Surrogate-model predictions

polar orthorhombic HfO2, migration of the tellurium interstitial, net charge +6 / ML-predicted HSE06 / migration barrier 2.82 eV